Machine-learning estimates, not calculations

- Pm-3m Pd3Sn(111) on P41212 SiO2(101): ML-predicted r2SCAN+rVV10 (remark: this method failed a lab check: work of separation) work of separation 1.94 J/m²
- Cmce Ga(111) on P42/mnm MgF2(100): ML-predicted r2SCAN+rVV10 (remark: this method failed a lab check: work of separation) work of separation 0.33 J/m²
- PaIr3 (111) on Pt (111): ML-predicted r2SCAN+rVV10 work of separation 4.71 J/m²
- SrRuO3 (010) on TaIr3 (100): ML-predicted r2SCAN+rVV10 work of separation 4.85 J/m²
- P42/m PdS(001) on I4/mmm Ba2ZrO4(001): ML-predicted r2SCAN+rVV10 work of separation 1.1 J/m²
- Hf2N2S (0001) on SrMg2Sb2 (0001): ML-predicted r2SCAN+rVV10 work of separation 0.78 J/m²
- Th (110) on hexagonal CdSe (11-20): ML-predicted r2SCAN+rVV10 (remark: this method failed a lab check: work of separation) work of separation 1.87 J/m²
- monoclinic Al2O3 (100) on SrBi2Ta2O9 (100): ML-predicted r2SCAN+rVV10 work of separation 0.84 J/m²